Estimates, from a fitted model

For each compound: ML-estimated resistivity [μΩ cm]; ML-estimated melting point [K]; ML-estimated enthalpy of formation ΔH_f [eV atom⁻¹]
Ca2TiIn4PPt 65 1375 -0.73
RbEu(FeSb)4 179 1280 -0.34
BaPrNi2 73 1076 -0.19
ScPtSi (Pnma) 56 1985 -1.2
Hf2Co 81 1540 -0.35
YAgGe 97 1752 -0.70
EuZnSb (P6_3/mmc) 199 1360 -0.8
SrCoB4 49.1 2071 -0.43